ML-r2SCAN+U shifted to the HSE06 gap predicts that monoclinic Co2 Fe17 O34 Sr6 Zn3 (space group C2/c, no. 15) has an ideal PCE at 0.5 μm absorber thickness (direct transitions only) of 16.7 %.

ML-r2SCAN+rVV10 and r2SCAN gives trigonal Be3 F9 Mg1 N1 O1 (space group P3c1, no. 158) a frequency of the strongest IR mode of 1102 cm-1.

ML-r²SCAN gives cubic Cr4 Ga1 Ge1 S8 (space group F-43m, no. 216) a vibrational contribution to the free energy at 50 K of 43.7 meV atom⁻¹.

ML-r²SCAN gives Ta2Nb4C3Sb3 (space group C2/c) a predicted Eg^SOC of 0.00 eV.

ML-r²SCAN gives orthorhombic Ir1 Ni1 Pt1 Zr1 (space group Pmmm, no. 47) a reflectivity (650 nm) of 55.4 %.

ML-r²SCAN gives monoclinic Li3 O6 Rh2 Sc1 (space group C2/m, no. 12) (temperature: 300 K) a median mean free path of heat-carrying phonons of 9.8 nm.

ML-r2SCAN+rVV10 and r2SCAN predicts that cubic ordered In0.25Al0.75Sb (space group P-43m, no. 215) has an Eb (hole polaron) of 4.8 meV.

ML-r²SCAN predicts that apatite-type Sr5V3O12Br has a band gap Eg neglecting spin-orbit coupling (r2SCAN) of 4.13 eV.